Machine-learning estimates, not calculations

Compound & Space group & Case & Method & Remark & Result \\
\hline
polar orthorhombic HfO2 & - & Y on the Hf site beside W replacing a Hf atom & estimated HSE06 & shallow levels aren't counted & charge transition level (-5/-7) below the conduction band minimum 0.19 eV \\
wurtzite AlN & - & single N vacancy immediately neighbouring the Ga-on-N substitution & estimated HSE06 & shallow levels aren't counted & distance of the +2/+1 level below the conduction band 3.83 eV \\
corundum (Al2O3) & - & P occupying one Al site with one H atom in an interstitial position as its nearest neighbour & estimated HSE06 & shallow levels aren't counted & transition level below conduction band (-3/-5) 0.23 eV \\
Si2N2O & Cmc21 & strontium atom occupying a silicon site next to a chlorine interstitial & estimated HSE06 & shallow levels aren't counted & E_C − ε(+1/0) 5.38 eV \\
α-quartz SiO2 & - & P on O's site next to interstitial Na & ML-HSE06 & shallow levels aren't counted & ε(+1/0) measured down from the conduction band edge 4.82 eV \\